Estimated by a model fitted to DFT

neodymium metaborate (101̄)/praseodymium scandate (101) was studied in surrogate r2SCAN+rVV10, where its work of separation W_sep equals 1.61 J/m^2.

Within surrogate r2SCAN+rVV10, P63/mmc Pm(0001) on R-3m RbLaS2(0001) (remark: this method failed a lab check: work of separation) is found to have a work of separation W_sep of 0.27 J/m^2.

Ti₃Ge(110)/tungsten carbide (112̄0) was studied in surrogate r2SCAN+rVV10, where its work of separation W_sep equals 4.45 J/m^2.

platinum digermanide (101)/calcium bromide (100) was studied in surrogate r2SCAN+rVV10 (remark: this method failed a lab check: work of separation), where its work of separation W_sep equals 0.24 J/m^2.

Within surrogate r2SCAN+rVV10, silver(111)/zirconium silicon sulfide (001) is found to have a work of separation W_sep of 0.93 J/m^2.

Within surrogate r2SCAN+rVV10, Mo₃Ge(100)/tantalum(100) is found to have a work of separation W_sep of 4.8 J/m^2.

Within surrogate r2SCAN+rVV10, Pnma HfSi(110) on I41/a CaZnF4(001) (remark: this method failed a lab check: work of separation) is found to have a work of separation W_sep of 1.28 J/m^2.

Within surrogate r2SCAN+rVV10, Pm-3m Ba3SnO(110) on Pnma GdAlO3(100) (remark: this method failed a lab check: work of separation) is found to have a work of separation W_sep of 0.69 J/m^2.